Calculated results with some random noise added

When interstitially diffusing Al carrying total charge +3 in SiC (3C) is calculated with approximate HSE06, the migration energy (in all three dimensions) is 2.97 eV.
When N occupying one O site immediately neighbouring the La-on-Hf substitution in monoclinic HfO2 is calculated with approximate HSE06 (remark: La_Hf–N_O(+2) has rearranged away from the named sites; the host may rearrange around La_Hf–N_O(+2); La_Hf–N_O(+1) has rearranged away from the named sites; the host may rearrange around La_Hf–N_O(+1)), the position of the +2/+1 level above the VBM is 1.34 eV.
We ran approximate HSE06 on substitutional S on the O site as a nearest neighbour of an interstitial K atom in α-quartz SiO2 (remark: S_O–K_i(+2) is lower with its parts further apart; S_O–K_i(+1) is lower with its parts further apart) and found that its +2/+1 level, VBM-referenced is 0.52 eV.
When Sc on Al's site next to Ti on Al's site in wurtzite AlN in P63mc is calculated with approximate HSE06, the defect-pair binding energy for Sc_Al(0) + Ti_Al(0) → Sc_Al–Ti_Al(0) is 0.31 eV.